bilayer MoMnTeO6 was studied in ML-r2SCAN+rVV10 (remark: this method failed a lab check), where its work of separation equals 0.54 J/m².